Output of a DFT surrogate for known or invented materials (not first-principles results):

Within ML-r2SCAN meta-GGA, the (210) surface of CoHg (space group P4/mmm) is found to have an E_vac − EF of 4.27 eV. CaVSbO6 (space group P-31c) was studied in ML-HSE06 hybrid DFT, where its clamped-ion dielectric permittivity ε(∞) equals 4.24.